Learned estimates of DFT results for known or invented materials (not simulated directly):

Mg3Pt4Ge (P4/mmm) | ML-DFT-r2SCAN | lateral contraction ratio ν: 0.326
monoclinic Ba6ZnLi2 (C2/m) | ML-DFT-r2SCAN | smallest intraband plasma frequency: 1.37 eV
rock-salt LiI | ML-r2SCAN shifted to the HSE06 gap with spin–orbit coupling | estimated absorption threshold measured from the band-gap energy: 0.193 eV
W2Fe5Al (Amm2) | ML-DFT-r2SCAN | electronic density of states at the Fermi level N(E_F): 0.63 per eV per atom
trigonal Na3Ca2SbO6 (P3112) | ML-r2SCAN shifted to the HSE06 gap | photovoltaic efficiency limit of a 0.5 μm film from direct optical transitions: 0.0 %
ZrH2 (101)/YCu5 (0001) | ML-r2SCAN+rVV10 | shortest distance across the interface: 1.84 Å
rhombohedral Co4Ni4IrRh (R-3) | ML-r2SCAN+rVV10 | maximum on-site magnetic moment: 2.06 μB
tetragonal PdCrHfO6 (P42nm) | ML-DFT-r2SCAN | elastic constant C44: 92.8 GPa
rhombohedral KLaS2 (R-3m) | ML-DFT-HSE06 | reflectivity below the band gap: 0.121
BeRhAuZn (P4mm) | ML-DFT-r2SCAN | energy of the lowest-lying plasmon: 15.8 eV
Ir2MoAl (P4/mmm) | ML-DFT-r2SCAN | elastic constant C12: 118 GPa
trigonal MgIBr (P3m1) | ML-r2SCAN+rVV10 | estimated band-gap energy (incl. SOC): 3.91 eV